* (010) calcium plumbate surface (Pbam, orthorhombic): ML-r2SCAN ionization potential 5.41 eV
* MoHf4Lu2BaS15 (P2_1/c, monoclinic): ML-r²SCAN and r²SCAN+rVV10 low-frequency dielectric constant 21.1
* indium in cobalt at 650 K: ML-r2SCAN Gibbs energy of GB segregation -0.68 eV
* RaTi5O11 (P21/c), interstitial Pd: an ML model of the study of a defect (r²SCAN, against HSE06's band edges) (remark: further charges may be stable) E_form (mid-gap Fermi level, growth conditions favoring the defect) 0.67 eV
* TaHf2O5N (P2_1/c, monoclinic), V_N: ML-HSE06 (remark: further charges may be stable) charge-state transition level (0/+1) referenced to the VBM 3.89 eV
* In2TeSe5 (P-1, triclinic): ML-r²SCAN+rVV10 hole effective mass mh* 0.96 m_0
* Sn4CuPd (P4/mmm, tetragonal): ML-r2SCAN shear modulus μ 17.3 GPa
* Ag2Zn2YBO6 (R-3m, rhombohedral), O_i, growth conditions giving the lowest defect formation energy: ML-r²SCAN with HSE06 band edges (remark: further charges may be stable) defect formation energy at mid-gap 1.90 eV